ML-r2SCAN+rVV10 predicts that amorphous Sn0.54Ge0.26S0.2 (remark: a learned potential made the glass) has a dens. of 5.34 g/cc.